tetragonal MgCdBe₂Te₄ [I4̄2m] | ML-r2SCAN meta-GGA | r2SCAN high-frequency relative permittivity 6.67